| compound | symmetry | system | method | remark | result |
|---|---|---|---|---|---|
| Co3Pt2Nb2O12 | C2/m, No. 12 | - | ML-r2SCAN meta-GGA | - | valence-band hole effective mass 4.5 m0 |
| FrRb2Ho(PO4)2 | P-3m1 | (0001) surface | ML-r2SCAN meta-GGA | 4f levels left out | E_vac − E_VBM 5.20 eV |
| Cu2HfO3 | R3c, No. 161 | - | ML-r2SCAN+rVV10 | - | bulk modulus 130 GPa |
| PF3 | P2_13, No. 198 | - | ML-r2SCAN meta-GGA | - | predicted band-gap energy 6.35 eV |
| Zr2Be3Si | R-3m, No. 166 | - | ML-r2SCAN meta-GGA | - | predicted band-gap energy 0.00 eV |
| LaZn5 (10-10) [P6/mmm] with a LiPd (10-10) [P-6m2] overlayer | - | - | ML-r2SCAN+rVV10 | this method failed a lab check | work of separation W_sep 3.14 J/m^2 |
| amorphous SrO/TiO2-doped SiO2 (7 mol% SrO and 2 mol% TiO2) | - | - | ML-HSE06 hybrid DFT | a learned potential made the glass | predicted band gap (tail states included) 5.12 eV |
| CaMnRuAs2 | I-4m2, No. 119 | - | ML-r2SCAN meta-GGA | - | elastic shear modulus 30.8 GPa |